The following values are all machine-learning estimates of the named functional's results, rather than calculations or measurements. Some random noise has been added.

The short answer is that the estimated r²SCAN relaxed film-substrate work of separation for the Cr(110)/Ta₂C(011̄2) junction incorporating boron at a coverage of 0.33 ML (remark: not checked against measurements) is 5.1 J/m^2.
The relaxed work of separation (cost per unit area of detaching the film, with the impurity on the more favourable face) obtained with estimated r²SCAN for the Pt₃Sn(111)/S-ended Ti₂SC(0001) junction incorporating boron impurities at 1.3e15 cm⁻² (remark: not checked against measurements) is 1.2 J/m^2.
Next is RuB₂(110) covered first with 1.4e15 oxygen atoms per square centimetre and then with Ir(001) (remark: this method has passed no lab check, and failed one on pairs that react), where estimated r2SCAN+rVV10 puts the relaxed film-substrate work of separation at 0.8 J/m^2.
When the Cu(001)/Pd₂Si(112̄1) interface after the addition of 1/4 ML of hydrogen (remark: not checked against measurements) is treated with estimated r²SCAN, the film-substrate work of separation (including relaxation, with the impurity remaining on the surface where it is more stable) is 2.2 J/m^2.
The entry for Al(001) on β-gallia-type Ga₂O₃(010) with a sheet density of 8.0e14 chlorine atoms per cm² trapped beneath the film (remark: this method failed a lab check: a work of adhesion's change between two substrates) records the estimated r2SCAN+rVV10 relaxed interfacial work of separation as about 1.26 J/m^2.
Next is Mo(110) on ScB₂(101̄1) with chlorine at a coverage of 1/3 ML trapped beneath the film (remark: not checked against measurements), where estimated r²SCAN puts the work of separation (relaxed, with the impurity staying on whichever surface gives the lower energy) at 0.1 J/m^2.
The short answer is that the estimated r²SCAN relaxed separation energy per unit area for Zr-ended ZrB₂(0001) covered first with 1.2e15 nitrogen atoms per square centimetre and then with Ce(001) (remark: not checked against measurements) is 4.01 J/m^2.
With estimated r²SCAN, the work of separation (relaxed separated slabs minus the joined interface, per unit area, with the impurity on its preferred side) for the interface between Pt(001) and baddeleyite-type HfO₂(1̄11) containing 13.0 atoms of chlorine per square nanometre (remark: not checked against measurements) is 0.68 J/m^2.
Our estimated r2SCAN+rVV10 estimate of the relaxed work of adhesion for In(101) on α-cristobalite-type SiO₂(101) with fluorine at a coverage of 1.11 ML where the two meet (remark: this method failed a lab check: a work of adhesion's change between two substrates) is 0.4 J/m^2.
If you need the relaxed work of adhesion for the Cu(001)/Al-ended V₂AlC(0001) junction incorporating 5.0e14 atoms/cm² of phosphorus (remark: this method has passed no lab check, and failed one on pairs that react), estimated r2SCAN+rVV10 gives 2.0 J/m^2.
We consider the Bi(0001)/MgB-ended MgB₂(101̄4) junction incorporating 5.8e14 atoms/cm² of fluorine (remark: this method has passed no lab check, and failed one on pairs that react), for which the estimated r2SCAN+rVV10 relaxed interfacial work of separation is 0.3 J/m^2.
We consider Tl(0001) on MoSi₂(101) with 11.6 atoms of fluorine per square nanometre trapped beneath the film (remark: this method has passed no lab check, and failed one on pairs that react), for which the estimated r2SCAN+rVV10 separation energy per unit area (after relaxation, impurity kept on the side that minimizes the energy) is 0.5 J/m^2.
[estimated r²SCAN] The relaxed adhesion energy (work per area to split the interface, minimized over which surface keeps the impurity) for the Pt(111)/RuO₂(100) interface after the addition of sulfur at a dose of 1.4e15 cm^-2 (remark: not checked against measurements) is 0.4 J/m^2.
